A fitted model's guesses for real and hypothetical materials

Within ML-r2SCAN meta-GGA, HfZn3Ga2 (P-3m1) is found to have a shear modulus of 46 GPa. single-layer SnSe<sub>2</sub> on a ZrSiS electrode was studied in ML-r2SCAN+rVV10 with HSE06 band edges (remark: this method failed a lab check), where its electron barrier equals 0.2 eV. Within ML-r2SCAN with hybrid band edges, the single-layer WSe<sub>2</sub>–Ge<sub>0.9</sub>Al<sub>0.1</sub>O<sub>1.95</sub> interface (remark: a learned potential made the glass; this method failed a lab check) is found to have an electron barrier of -0.1 eV. Within ML-r2SCAN with HSE06's shift, amorphous Ti60C22Sn12Ta6 oxide (remark: a learned potential made the glass; this method failed a lab check) is found to have an estimated Tauc gap of 4.0 eV. Within ML-r2SCAN+rVV10 with HSE06 band edges, Im-3m Ta(110) on Fm-3m K2Te(111) (remark: this method failed a lab check) is found to have an electron barrier of 0.1 eV. TaRu/InP(110) was studied in ML-r2SCAN with HSE06 band edges (remark: this method failed a lab check), where its electron barrier equals 0.3 eV. Within ML-HSE06+SOC, InAsP (P fraction 0.0625)/Hg<sub>0.1875</sub>Cd<sub>0.125</sub>Mg<sub>0.6875</sub>Se on InP(001) (remark: this method failed a lab check) is found to have an electron barrier from the first layer into the second of 0.6 eV. RuZn<sub>3</sub>/ZnO(10-10) was studied in ML-r2SCAN with HSE06 band edges (remark: this method failed a lab check), where its electron barrier equals 0.0 eV. Within ML-HSE06 hybrid DFT, Rb<sub>2</sub>GdYSe<sub>4</sub> (P-3m1) is found to have an estimated band gap of 2.8 eV. The neutral Te vacancy in NaAg<sub>2</sub>Sr<sub>2</sub>GaAs<sub>2</sub>Te<sub>2</sub> (P2<sub>1</sub>/c) (Te-rich chemical potentials) was studied in ML-r2SCAN+rVV10, where its formation energy equals 3.4 eV. Within ML-r2SCAN meta-GGA, Al<sub>3</sub>RhO<sub>6</sub> (C2) (temperature: 300) is found to have a mean lattice thermal conductivity with one isotope of each element at 300 K by the Boltzmann equation in r2SCAN of 24 W/(m K). glassy W<sub>30</sub>Zr<sub>70</sub> (density 2.700 g/cm³) was studied in ML-r2SCAN meta-GGA (remark: a learned potential made the glass), where its static dielectric constant equals 18.